Estimates, from a fitted model

# ML-estimated band gap [eV]; ML-estimated thermal conductivity [W/(cm K)]; ML-estimated optical dielectric constant
Al8S1.6Te13.4, 1.6, 0.0108, 7.7
SnFeNiO4, 2.2, 0.054, 4.2
Ag2Sc2Ba3S2O5, 2.9, 0.0158, 5.0
Sc3CrO6 (R-3), 3.6, 0.068, 4.3
Co10Hf3O16, 2.6, 0.0429, 4.6
Ca3Ag2Ge2S8, 2.7, 0.0085, 5.6
NaYbS0.02Se1.98, 1.9, 0.0173, 5.7
Ta2CrAgS6, 0.60, 0.0166, 14
NaPSe2, 2.1, 0.0150, 5.9
Ca2ZnTeO6, 4.3, 0.0260, 3.6
EuLa2O4, 2.3, 0.0203, 4.5
MoZn2CaO6, 3.2, 0.0225, 4.0
Tl4HfO4, 2.1, 0.0106, 6.0
Bi0.51Sb1.49Se3, 0.9, 0.0065, 17
ZnSe0.3S0.7, 3.2, 0.080, 5.4
SiSn0.9In0.1, 0.72, 0.119, 16
Hf0.96Zr0.04O2, 5.6, 0.065, 4.5
Lu0.03La0.97TmS3, 2.2, 0.0132, 6.7
V4InSe8, 0.18, 0.0186, 14
NbNaRb2Cl8, 3.0, 0.0061, 2.9
Ca2Sb2Se5 (P2_1/c), 1.3, 0.0094, 10
As0.04CrP1.96S6, 1.5, 0.0335, 6.3
BiCo2YO6, 1.2, 0.0271, 6.5
LiTaO7Se2, 4.4, 0.0178, 3.9